Neural-network predictions (not first-principles results)

formula, space group, functional, onset of direct absorption at 1 per μm [eV]
InBAsP, R3m, ML-r2SCAN+rVV10 shifted to the HSE06 gap, 1.72